## P-3m1 Ni2In3(01-11) on C2/c ZnSiO3(110)
ML-r²SCAN+rVV10 with HSE06 band edges results
remark: this method failed a lab check
n-type barrier height: 1.71 eV

## R-3m PdCoO2(01-12) on Pbam Bi2Al4O9(100)
ML-r²SCAN+rVV10 with HSE06 band edges results
remark: this method failed a lab check
n-type barrier height: 2.65 eV

## Nb3Se4(10-10)/SrTa2O6(101)
ML-r²SCAN+rVV10 with HSE06 band edges results
remark: this method failed a lab check
n-type barrier height: 0.76 eV

## Pmmn Cu3Ge(100) on I4/mcm KN3(101)
ML-r²SCAN+rVV10 with HSE06 band edges results
remark: this method failed a lab check
n-type barrier height: 3.01 eV

## Pbam Ti9Se2(010) on Cmc21 Si2N2O(010)
ML-r²SCAN+rVV10 with HSE06 band edges results
remark: this method failed a lab check
n-type barrier height: 3.56 eV

## Pm-3m YZn(110) on Pna21 ZnGeN2(010)
ML-r²SCAN+rVV10 with HSE06 band edges results
remark: this method failed a lab check
n-type barrier height: 1.20 eV

## P6/mmm LaCu2(0001) on P63/mmc SrCuAs(11-20)
ML-r²SCAN+rVV10 with HSE06 band edges results
remark: this method failed a lab check
n-type barrier height: 0.51 eV

## Fm-3m LaSe(100) on P-3m1 HfS2(0001)
ML-r²SCAN+rVV10 with HSE06 band edges results
remark: this method failed a lab check
n-type barrier height: 0.21 eV

## CuSe2(010)/CdAs2O6(10-10)
ML-r²SCAN+rVV10 with HSE06 band edges results
remark: this method failed a lab check
n-type barrier height: 0.16 eV

## Ir(111)/SrHfO3(010)
ML-r²SCAN+rVV10 with HSE06 band edges results
remark: this method failed a lab check
n-type barrier height: 2.97 eV

## NiSi(011)/Y2SiO5(20-1)
ML-r²SCAN+rVV10 with HSE06 band edges results
remark: this method failed a lab check
n-type barrier height: 2.02 eV

## Zr3Te(110)/cubic CuI(110)
ML-r²SCAN+rVV10 with HSE06 band edges results
remark: this method failed a lab check
n-type barrier height: 1.20 eV

## MgCu2(110)/MnF2(101)
ML-r²SCAN+rVV10 with HSE06 band edges results
remark: this method failed a lab check
n-type barrier height: 1.85 eV

## Fm-3m Co2FeAl(110) on Pnma MoO3(100)
ML-r²SCAN+rVV10 with HSE06 band edges results
remark: this method failed a lab check
n-type barrier height: 0.23 eV

## Pt3Si(10-1)/Ba2NF(10-14)
ML-r²SCAN+rVV10 with HSE06 band edges results
remark: this method failed a lab check
n-type barrier height: 0.85 eV

## YIr2(100)/BeTe(110)
ML-r²SCAN+rVV10 with HSE06 band edges results
remark: this method failed a lab check
n-type barrier height: 1.41 eV

## NiSb(10-10)/BaSiF6(10-10)
ML-r²SCAN+rVV10 with HSE06 band edges results
remark: this method failed a lab check
n-type barrier height: 4.64 eV

## Ti3Al(0001)/MoO3(100)
ML-r²SCAN+rVV10 with HSE06 band edges results
remark: this method failed a lab check
n-type barrier height: 0.17 eV

## Fm-3m NiSi2(111) on P-3m1 BaMg2Sb2(0001)
ML-r²SCAN+rVV10 with HSE06 band edges results
remark: this method failed a lab check
n-type barrier height: 0.47 eV

## P63/mmc Ti2AlN(0001) on P312 SrGeTeO6(11-20)
ML-r²SCAN+rVV10 with HSE06 band edges results
remark: this method failed a lab check
n-type barrier height: 0.98 eV

## Im-3m Ta(110) on P4/nmm PbClF(001)
ML-r²SCAN+rVV10 with HSE06 band edges results
remark: this method failed a lab check
n-type barrier height: 0.90 eV

## Ru2Si(001)/Zn2SnO4(100) [spinel (110)]
ML-r²SCAN+rVV10 with HSE06 band edges results
remark: this method failed a lab check
n-type barrier height: 0.06 eV

## LuS(100)/rhombohedral Ga2O3(01-12), lattice match 2
ML-r²SCAN+rVV10 with HSE06 band edges results
remark: this method failed a lab check
n-type barrier height: 0.24 eV

## HfC(100)/tetragonal PbTiO3(210)
ML-r²SCAN+rVV10 with HSE06 band edges results
remark: this method failed a lab check
n-type barrier height: 0.90 eV

## TiAl(001)/Rb2HgO2(001), lattice match 2
ML-r²SCAN+rVV10 with HSE06 band edges results
remark: this method failed a lab check
n-type barrier height: 2.40 eV

## LaRh(010)/SrIn2O4(001)
ML-r²SCAN+rVV10 with HSE06 band edges results
remark: this method failed a lab check
n-type barrier height: -0.10 eV

## PdSi(111)/hexagonal GaN(10-10)
ML-r²SCAN+rVV10 with HSE06 band edges results
remark: this method failed a lab check
n-type barrier height: 1.14 eV

## Fd-3m LiZn(100) on P-3m1 MgBr2(0001)
ML-r²SCAN+rVV10 with HSE06 band edges results
remark: this method failed a lab check
n-type barrier height: 0.41 eV

## PaN(111)/RuAl2(001)
ML-r²SCAN+rVV10 with HSE06 band edges results
remark: this method failed a lab check
n-type barrier height: 0.80 eV

## YH2(111)/Cu2ZnGeS4(110)
ML-r²SCAN+rVV10 with HSE06 band edges results
remark: this method failed a lab check
n-type barrier height: 0.46 eV

## Ni3Si(110)/CaPdF6(01-12)
ML-r²SCAN+rVV10 with HSE06 band edges results
remark: this method failed a lab check
n-type barrier height: 0.85 eV

## LiTl(100)/IrF3(01-12), lattice match 2
ML-r²SCAN+rVV10 with HSE06 band edges results
remark: this method failed a lab check
n-type barrier height: 2.21 eV